Machine-learning estimates for real and hypothetical materials:

| compound | method | n-type Schottky barrier [eV] |
|---|---|---|
| CuAu(101) on SiO2(101) (α-cristobalite structure) | ML-r²SCAN+rVV10 with HSE06 band edges | 4.11 |
| CoAl(110) on SrHfO3(001) (orthorhombic perovskite structure) | ML-r²SCAN+rVV10 with HSE06 band edges | 2.00 |